Learned estimates of DFT results (not simulated directly):

* orthorhombic KLiPaS3 in Cmcm, no. 63: ML-r²SCAN vibrational free energy F_vib at T = 100 K 31.7 meV/atom
* Cu2CdSnSe3S in Cm, Sb on Sn's site, in the growth that favours it most: ML-r²SCAN+rVV10 with HSE06 band edges (remark: further charges may be stable) defect formation energy at the valence band maximum (q = -1) 1.89 eV
* CaSr3(CO3)4 in R32: ML-r²SCAN electronic polarizability αe 22.0 Å³ per formula unit
* hexagonal SrThCo14RhW2 in P-62m, no. 189: ML-r²SCAN imaginary dielectric function ε2 (interband only) at 1.5 eV 37.1
* orthorhombic NiSb2TeP2O10 in P212121, no. 19: ML-r²SCAN+U energy of the lowest non-ferromagnetic order relative to the ferromagnetic state -1 meV per magnetic atom
* rhombohedral Mn2InBr5 in R3, no. 146: ML-r²SCAN+U ρ_calc 4.14 g/cc
* NdScN2 in R-3m: ML-r²SCAN binding energy of the hole polaron 51 meV
* cubic Th4Sb7Se17 in P23, no. 195: ML-r²SCAN+D4 ρ_calc 6.43 g/cc
* cubic C12H12N4O2S in Fm-3, no. 202: ML-r²SCAN+rVV10 shifted to the HSE06 gap static refractive index n(0) 1.84
* rhombohedral Sc7In24SbS48 in R3, no. 146: ML-r²SCAN vibrational free energy F_vib at T = 1000 K -373 meV/atom
* orthorhombic AuNb4Pd in Cmmm, no. 65: ML-r²SCAN DOS(EF) 0.80 per eV per atom
* Zn0.25Hg0.75S0.4375Se0.5625/CdSe heterostructure, coherently strained to (001)-oriented InP: ML-HSE06 + SOC estimated band gap Eg of the first layer 0.58 eV
* monoclinic AgCuZrSe3 in P21/m, no. 11: ML-r²SCAN+rVV10 elastic stiffness constant C13 33 GPa
* monoclinic WNi2Pd6 in C2/m, no. 12: ML-r²SCAN elastic stiffness constant C12 176 GPa
* triclinic C8H10Cl3NO8Pb in P-1, no. 2: ML-HSE estimated band-gap energy (incl. SOC) 3.80 eV
* orthorhombic In5Ag6Te2Pd6Au5 in Immm, no. 71: ML-r²SCAN crystal binding energy relative to isolated atoms 3.40 eV per atom